Machine-learning estimates, not calculations

With ML-predicted HSE06, we obtain for a nearest-neighbor pair of an extra, interstitial O atom and a Li interstitial in hexagonal La2O3 [P-3m1] (remark: shallow levels aren't counted) a transition level above valence band (+2/+1) of 0.42 eV.